1. a-Ge-Te-As (27 at.% Te and 24 at.% As, balance Ge): ML-r²SCAN+rVV10 (remark: a learned potential made the glass) density (d) 5.3 g cm⁻³